{"compound": "CuGa₂AsTe₂", "space_group": "#8", "method": "ML-hybrid DFT (HSE06)", "heat of formation [eV per atom]": -0.40}
{"compound": "Zr₂Ti₉PtO₂₄", "space_group": "#1", "method": "ML-hybrid DFT (HSE06)", "heat of formation [eV per atom]": -3.02}
{"compound": "La2NiPtIn4", "space_group": "Amm2", "method": "ML-DFT (r2SCAN)", "heat of formation [eV per atom]": -0.72}
{"compound": "Te₁₅PdRh₆S₂", "space_group": "#63", "method": "ML-r²SCAN+U", "heat of formation [eV per atom]": -0.42}
{"compound": "Sr3Sn3N4", "space_group": "P21/c", "method": "ML-DFT (r2SCAN)", "heat of formation [eV per atom]": -0.55}
{"compound": "SrZnSn(SO4)2", "space_group": "P-1", "method": "ML-DFT (r2SCAN)", "heat of formation [eV per atom]": -1.86}
{"compound": "Na₃YFePbCl₁₂", "space_group": "#5", "method": "ML-r²SCAN+rVV10", "heat of formation [eV per atom]": -1.78}
{"compound": "Hf₃Co₁₂Ag₈Sn₂", "space_group": "#63", "method": "ML-DFT (r2SCAN)", "heat of formation [eV per atom]": 0.00}
{"compound": "U₂N₂Se", "space_group": "#164", "method": "ML-DFT (r2SCAN)", "heat of formation [eV per atom]": -1.82}
{"compound": "Bi₇AlSi₈O₂₈", "space_group": "#2", "method": "ML-DFT (r2SCAN)", "heat of formation [eV per atom]": -2.36}
{"compound": "Y14Ta3Cu7SiC8", "space_group": "P4/mmm", "method": "ML-DFT (r2SCAN)", "heat of formation [eV per atom]": -0.42}
{"compound": "Sr₂Bi₂ZnTi₃O₁₂", "space_group": "#8", "method": "ML-r²SCANh", "heat of formation [eV per atom]": -2.71}
{"compound": "LaSn₂Te", "space_group": "#166", "method": "ML-r²SCAN+rVV10", "heat of formation [eV per atom]": -0.82}
{"compound": "LaHf₄V₁₄Re₁₆Zr₄", "space_group": "#123", "method": "ML-DFT (r2SCAN)", "heat of formation [eV per atom]": -0.37}
{"compound": "La₆H₅IO₅S", "space_group": "#2", "method": "ML-r²SCAN+rVV10", "heat of formation [eV per atom]": -2.50}
{"compound": "Eu20O19", "space_group": "I4/m", "method": "ML-DFT (r2SCAN)", "heat of formation [eV per atom]": -2.92}